Surrogate-model predictions for real and hypothetical materials (not calculations):

[ML-r²SCAN] NiErSi in Pnma, no. 62: bulk modulus = 124 GPa
[an ML model of a dielectric-dependent hybrid with spin–orbit coupling] β-Al0.25In0.5Ga1.25O3/β-Al1.5Ga0.5O3 on β-Ga2O3(−201) (remark: this method failed a lab check): hole barrier from the first layer into the second = 0.73 eV
[ML-r2SCAN with HSE06 band edges] Ti3N4 in I-43d, N vacancy (remark: further charges may be stable): transition level above valence band (+1/0) = 1.22 eV
[ML-r2SCAN with HSE06 band edges] Ga7BN8 in Cm, no. 8, Ge_Ga, in the growth that favours it most (remark: further charges may be stable): formation energy with Fermi level in mid gap = -0.07 eV
[ML-HSE] MoNi7Co14S31 in Pm, no. 6: estimated band gap = 0.00 eV
[ML-HSE] MnRbAs2O7 in P2_1/c, no. 14, (1 0 0) surface plane, from the bulk band edges: ionization energy = 8.31 eV
[ML-HSE] C2TaRuO8 in Pmm2, no. 25: estimated band gap = 1.77 eV
[ML-r²SCAN] CsTl3Co2HgSe6 in Pmc21: hole mass = 1.90 m_e
[ML-DD-r2SCANH with spin-orbit coupling] MgLaLuGeO6 in P2_1, no. 4: estimated band gap = 7.43 eV
[ML-r²SCAN] Sn3Ni gate electrode on amorphous ZrO2, interfacial oxygen 7 nm⁻² (remark: a learned potential made the glass; this method failed a lab check): effective work function = 4.78 eV
[ML-r2SCAN with HSE06 band edges] PdCu on InAs(100) (remark: this method failed a lab check): electron barrier = -0.33 eV
[ML-r2SCAN+rVV10] Na21Sr2OHf11N23H2 in P1, no. 1: bulk modulus = 77 GPa